Approximate values from a learned model (not simulated directly):

an ML model of an optimally tuned hybrid with spin-orbit coupling predicts that InS₃ [P1, triclinic] has an estimated band gap of 2.66 eV.
ML-r2SCAN with hybrid band edges gives amorphous B0.7Al0.3O0.91P0.39 on monolayer WSe2 (remark: a learned potential made the glass; this method failed a lab check) an electron barrier of 1.68 eV.
ML-r2SCAN+rVV10 gives Ca₄Sc₂SnTe₉Zn [P1̄, triclinic] a shear modulus of 24.3 GPa.
ML-r²SCAN gives a (110) slab of H₆NaRhTa [F4̄3m, cubic] a surface energy of 0.59 J/m².
ML-r²SCAN gives CaNiPt4 [P-6m2] an estimated band gap of 0.00 eV.
ML-r2SCAN+rVV10 with HSE06 band edges gives Fm-3m Cu(111) on F-43m TiPtSn(100), fit 2 (remark: this method failed a lab check) an electron barrier of 0.75 eV.
ML-r²SCAN predicts that MoNi2Si2 [P4/mbm] has a shear modulus of 98 GPa.
ML-r2SCAN+rVV10 predicts that the TiAl₃ (001)/InSiTe₃ (0001) interface (remark: this method failed a lab check) has a work of separation of 1.56 J/m².
ML-r2SCAN+U predicts that the (110) surface of GdVO4 [Ia-3d] has an ionization energy of 7.53 eV.
ML-r2SCAN, quasi-harmonic to first order predicts that vanadia (V₂O₅) [C2/m, monoclinic] has a mean linear thermal expansion at 300 K by r2SCAN of 12.0 10⁻⁶/K.
ML-r²SCAN predicts that Al₂MnPo₃Se [P1, triclinic] has a hole mass of 1.11 m_e.
ML-r2SCAN+rVV10 with HSE06 band edges predicts that the Pt₃Sn (111)/1L-InSe contact (remark: this method failed a lab check) has an electron barrier of 0.63 eV.
ML-r²SCAN gives Cu₆ErGa₃Ni₆Sc₉ [P4̄, tetragonal] a bulk modulus of 109 GPa.
ML-r²SCAN gives Al₃CoO₆ [R3̄, rhombohedral] a hole mass of 6.7 m_e.
ML-r²SCAN gives a neutral missing P atom (v_P) in Fe₂PSb₅ [I4/mcm, tetragonal] (at the P-rich extreme) a formation energy of 0.97 eV.
ML-HSE06 predicts that CuRh₂Se₄ [C2/m, monoclinic] has an estimated band gap of 0.00 eV.